Surrogate-model predictions for real and hypothetical materials:

* Y2AgAlS5 (No. 36): ML-r²SCAN centre of the most intense infrared absorption band 318 cm⁻¹
* Al2GaSe3 (No. 14): ML-r²SCAN+rVV10 and r²SCAN centre of the most intense infrared absorption band 308 cm⁻¹
* SrZnO2 (No. 33): ML-r²SCAN centre of the most intense infrared absorption band 363 cm⁻¹
* Ca2P2O6 (No. 14): ML-r²SCAN centre of the most intense infrared absorption band 1022 cm⁻¹
* AgCrCeS4 (No. 8): ML-r²SCAN and PBEsol+U centre of the most intense infrared absorption band 239 cm⁻¹
* Sc4Mn3Ga2S9O3 (No. 18): ML-r²SCAN and HSE06 centre of the most intense infrared absorption band 350 cm⁻¹
* CaNiCr2O8 (R-3): ML-r²SCAN+U and HSE06 centre of the most intense infrared absorption band 864 cm⁻¹
* Li3PO4 (No. 31): ML-r²SCAN centre of the most intense infrared absorption band 998 cm⁻¹
* Na5AcSbAsS5 (No. 71): ML-r²SCAN centre of the most intense infrared absorption band 191 cm⁻¹
* Zn2Si2S7 (No. 5): ML-r²SCAN centre of the most intense infrared absorption band 527 cm⁻¹
* AlInGa2Sb4 (P-43m): ML-r²SCAN+rVV10 and r²SCAN centre of the most intense infrared absorption band 299 cm⁻¹
* BaYCuO3 (No. 216): ML-r²SCAN centre of the most intense infrared absorption band 355 cm⁻¹
* FeCuAgGeS4 (No. 8): ML-r²SCAN centre of the most intense infrared absorption band 348 cm⁻¹
* K2CdAs2O6Br2 (No. 8): ML-r²SCAN centre of the most intense infrared absorption band 859 cm⁻¹
* MgGeV2O8 (No. 12): ML-r²SCAN centre of the most intense infrared absorption band 702 cm⁻¹
* CoCu3Se8O20 (Cc): ML-r²SCAN+U and HSE06 centre of the most intense infrared absorption band 655 cm⁻¹
* Ba2NiF4 (No. 62): ML-r²SCAN centre of the most intense infrared absorption band 276 cm⁻¹
* SrAlSbO6 (No. 163): ML-r²SCAN centre of the most intense infrared absorption band 507 cm⁻¹
* TlGa3(BO3)4 (No. 155): ML-r²SCAN+rVV10 and r²SCAN centre of the most intense infrared absorption band 1221 cm⁻¹
* Mg2YRuO6 (P21/c): ML-r²SCAN and HSE06 centre of the most intense infrared absorption band 510 cm⁻¹
* Sr5As2P6 (C2/m): ML-r²SCAN+rVV10 and r²SCAN centre of the most intense infrared absorption band 361 cm⁻¹
* BaMg8H8O5 (No. 1): ML-r²SCAN centre of the most intense infrared absorption band 751 cm⁻¹
* MgCdCl4 (P21/c): ML-r²SCAN+U and HSE06 centre of the most intense infrared absorption band 253 cm⁻¹
* K3AgS2 (No. 72): ML-r²SCAN centre of the most intense infrared absorption band 212 cm⁻¹